Machine-learning estimates for materials that may not exist (not calculations):

formula; symmetry; case; functional; energy required to interchange two atoms on nearby lattice sites [eV]
Mg4BeS5; R3m, No. 160; interchange of one Be atom and one Mg atom, charge: 0; ML-r²SCAN; -0.31
ordered Ti0.5Zr0.5O2; P21, No. 4; interchange of one Ti atom and one Zr atom, charge: 0; ML-r²SCAN; 0.10
SrCa6Ag; C2/c, No. 15; interchange of one Ca atom and one Sr atom, charge: 0; ML-r²SCAN; 0.01
LaYGaBi4Au; I4/mmm, No. 139; interchange of one Y atom and one Au atom, charge: 0; ML-r²SCAN; 1.61
Ag3WIr4; Pmmm; Ag and W on each other's sites, charge: 0; ML-r²SCAN; 0.32
Mn2CuGa; Imm2, No. 44; interchange of one Cu atom and one Ga atom, charge: 0; ML-r²SCAN; 0.16
Ti3SnN; Cmcm, No. 63; interchange of one Sn atom and one Ti atom, charge: 0; ML-r²SCAN; 4.09
Y4TiSb5; P-3m1, No. 164; interchange of one Ti atom and one Sb atom, charge: 0; ML-r²SCAN; 3.73
La4NiOSe6; P63mc, No. 186; interchange of one La atom and one Ni atom, charge: 0; ML-r²SCAN; 2.90
Sc2Ge2O7; C2/m; Ge and Sc on each other's sites, charge: 0; ML-r²SCAN; 2.15
PtBe12; I4/mmm, No. 139; interchange of one Be atom and one Pt atom, charge: 0; ML-r²SCAN; 1.78
TaV2Os; Immm, No. 71; interchange of one Ta atom and one V atom, charge: 0; ML-r²SCAN; 0.35
Ti3Se; P31m, No. 157; interchange of one Ti atom and one Se atom, charge: 0; ML-r²SCAN; 2.64
Cs2HgSnS4; Pmn21, No. 31; interchange of one Cs atom and one Hg atom, charge: 0; ML-r²SCAN; 1.82
Mg5As6Se4O25; P63, No. 173; interchange of one As atom and one Mg atom, charge: 0; ML-r²SCAN; 2.52
InRhSi; P63/mmc, No. 194; interchange of one Rh atom and one Si atom, charge: 0; ML-r²SCAN; 1.75